A fitted model's guesses for possibly hypothetical materials (not simulated directly):

When an YNiBi (110)/Sb2Se3 (100) stack, fit 2 is calculated with ML-r²SCAN+rVV10 with HSE06 band edges, the valence-band offset (YNiBi minus Sb2Se3) is 0.95 eV.
When Rb2Sc2TiSe6 [C2/m] is calculated with ML-r²SCAN+rVV10, the predicted band-gap energy is 0.84 eV.
When Fe4Al4Ge [P4/m] is calculated with ML-r²SCAN, the predicted band-gap energy is 0.00 eV.
We ran ML-r²SCAN with HSE06 band edges on Sn on Ga's site in Ga2O3 [Pbcn] (in the growth that favours it most) (remark: further charges may be stable) and found that its midgap formation energy is -0.01 eV.
We ran ML-r²SCAN+rVV10 with HSE06 band edges on P4/mmm BaNb7O9(001) on P21/m V2O5(001) (remark: this method failed a lab check) and found that its Schottky barrier height for electrons is 0.34 eV.
We ran ML-PBEsol on Y4NiGa3 [Pmm2, orthorhombic] and found that its resistivity ρ at 300 K is 82 uOhm cm.
We ran ML-r²SCAN on CoPd6P [P4/mmm, tetragonal] and found that its E_form is -0.16 eV/atom.
We ran ML-r²SCAN on NbPtOs (100) [Cmcm, orthorhombic] and found that its vacuum work function is 4.77 eV.